Calculated results with some random noise added

* monoclinic HfO2, Sr replacing a Hf atom beside substitutional F on the O sublattice: approximate HSE06 binding energy (positive if they attract) (Fermi level at the conduction band's bottom) 1.03 eV